Surrogate-model predictions

* F4̄3m AlAs(100) on I4̄2d MgSiAs₂(001): surrogate r²SCAN+rVV10 work of separation (WoS) 2 J/m^2
* Cr(110) on an In₂O₃(112̄0) (corundum structure) substrate: surrogate r²SCAN+rVV10 (remark: this method failed a lab check: a work of adhesion's change between two substrates) interfacial cleavage energy 3.4 J/m^2
* Pnnm PtGe₂(010) on Pnma Sn₂S₃(001): surrogate r²SCAN+rVV10 (remark: this method failed a lab check: work of separation) work of separation (WoS) 0.6 J/m^2
* P6/mmm ScB₂(101̄1) on Pnma TiSi(110): surrogate r²SCAN+rVV10 work of separation (WoS) 2.6 J/m^2
* P42/ncm AuI(001) on Pbam PbZrO3(001): surrogate r²SCAN+rVV10 work of separation (WoS) 0.4 J/m^2
* P6₃/mmc Hf(0001) on P6₃mc InN(112̄0): surrogate r²SCAN+rVV10 (remark: this method failed a lab check: work of separation) work of separation (WoS) 4.8 J/m^2
* Fm3̄m PbF₂(110) on R3̄m CuRhO₂(011̄2): surrogate r²SCAN+rVV10 work of separation (WoS) 1 J/m^2
* Cmcm ZrSi₂(021) on P4̄3m Cu₃TaSe₄(110): surrogate r²SCAN+rVV10 (remark: this method failed a lab check: work of separation) work of separation (WoS) 1.1 J/m^2
* Im-3m Na(110) on P6/mmm ThNi2(10-11): surrogate r²SCAN+rVV10 work of separation (WoS) 0.9 J/m^2
* I4/mmm In(110) on I4₁/a CaMoO₄(101): surrogate r²SCAN+rVV10 (remark: this method failed a lab check: work of separation) work of separation (WoS) 0.5 J/m^2
* Ba(110) on a CaZrO₃(001) (orthorhombic perovskite type) substrate: surrogate r²SCAN+rVV10 (remark: this method failed a lab check: a work of adhesion's change between two substrates) interfacial cleavage energy 0.8 J/m^2
* P4/mmm Ba₂Nb₅O₉(001) on Cmcm BaPd(111): surrogate r²SCAN+rVV10 work of separation (WoS) 1.7 J/m^2
* P63/mmc Be(0001) on Fm-3m Au(111): surrogate r²SCAN+rVV10 work of separation (WoS) 2.6 J/m^2
* Pm3̄m SmRh(110) on P3̄m1 Hf₂N₂S(011̄1): surrogate r²SCAN+rVV10 (remark: this method failed a lab check: work of separation) work of separation (WoS) 1.9 J/m^2
* Cccm SrGa2Te4(110) on Pnnm RuSb2(010): surrogate r²SCAN+rVV10 work of separation (WoS) 0.9 J/m^2
* Sc(0001) on a LaAlO₃(101̄0) (rhombohedral perovskite type) substrate: surrogate r²SCAN+rVV10 (remark: this method failed a lab check: a work of adhesion's change between two substrates) interfacial cleavage energy 2.6 J/m^2
* Im-3m Fe(111) on Fm-3m Au(110): surrogate r²SCAN+rVV10 work of separation (WoS) 3.4 J/m^2
* I41md NbAs(001) on Fm-3m LaTe(100): surrogate r²SCAN+rVV10 work of separation (WoS) 2.2 J/m^2
* I4/mcm Co2B(211) on P-3m1 TiTe2(0001): surrogate r²SCAN+rVV10 work of separation (WoS) 1.3 J/m^2
* Fm3̄m ScN(100) on Fm3̄m CoO(100): surrogate r²SCAN+rVV10 work of separation (WoS) 1.3 J/m^2
* Pm3̄m HoHg(100) on Fm3̄m LiF(100): surrogate r²SCAN+rVV10 (remark: this method failed a lab check: work of separation) work of separation (WoS) 0.6 J/m^2
* Cmcm Pd₃S(001) on Pbcn Mo₂C(010): surrogate r²SCAN+rVV10 work of separation (WoS) 3.5 J/m^2
* Pm-3m YPt3(100) on I4/mcm Hf2Si(101): surrogate r²SCAN+rVV10 work of separation (WoS) 5 J/m^2
* P6₃/mmc TiSe(101̄0) on Im3̄m Nb(100): surrogate r²SCAN+rVV10 work of separation (WoS) 2.8 J/m^2
* Pm3̄m YbIn(100) on P6₃/mmc ZrNi₃(0001): surrogate r²SCAN+rVV10 work of separation (WoS) 3 J/m^2
* P63/mmc Hf(10-11) on P-3m1 Tm2O2S(01-11): surrogate r²SCAN+rVV10 (remark: this method failed a lab check: work of separation) work of separation (WoS) 2.6 J/m^2
* Zr(0001) on a NbC(001) (rock salt type) substrate: surrogate r²SCAN+rVV10 (remark: this method has passed no lab check, and failed one on pairs that react) interfacial cleavage energy 3.5 J/m^2
* I4/mmm ZrH₂(101) on P6₃/mmc Hf(0001): surrogate r²SCAN+rVV10 work of separation (WoS) 2.9 J/m^2
* Pnma Co₂Si(101) on R3̄m Sb(011̄5): surrogate r²SCAN+rVV10 work of separation (WoS) 2.2 J/m^2
* Pnma GeS(100) on P63/mmc Mg3BN3(10-12): surrogate r²SCAN+rVV10 work of separation (WoS) 1.5 J/m^2
* I4/m Nb₅Se₄(110) on Pm3̄m HfRu(111): surrogate r²SCAN+rVV10 work of separation (WoS) 2.4 J/m^2
* Im3̄m Nb(100) on I4/mmm Sr₂TiO₄(001): surrogate r²SCAN+rVV10 (remark: this method failed a lab check: work of separation) work of separation (WoS) 1.5 J/m^2